Learned estimates of DFT results for materials that may not exist (not first-principles results)

formula & space group & case & theory & result \\
\hline
(011̄2) rhombohedral Rb₂Pd₂Hg surface & R3̄m, No. 166 & - & ML-RPBE & chlorine adsorption energy calculated with the RPBE functional -1.74 eV \\
(101̄4) rhombohedral LiGe₂SbTe₄ surface & R3m, No. 160 & - & ML-RPBE & *NH₃ adsorption energy ΔE from RPBE -0.46 eV \\
NiPdZn4 & C2/m & (101) surface & ML-RPBE & *HCOO adsorption energy ΔE from RPBE -0.96 eV \\
ZnMnGa4S8 & P-4 & (110) surface & ML-DFT (r2SCAN) & H adsorption energy (r2SCAN) 0.28 eV \\
Hf4TaN2 & Cmcm & (130) surface & ML-DFT (r2SCAN) & H adsorption energy (r2SCAN) -1.43 eV \\
(010) orthorhombic Y₂Ni₂Cu surface & Cmmm, No. 65 & - & ML-RPBE & hydrogen adsorption energy calculated with the RPBE functional -0.60 eV \\
(0001) rhombohedral InAlO surface & R3̄m, No. 166 & - & ML-RPBE & nitrogen adsorption energy calculated with the RPBE functional 1.00 eV \\
HoCuGa & P-62m & (11-21) surface & ML-DFT (r2SCAN) & S adsorption energy (r2SCAN) -3.03 eV \\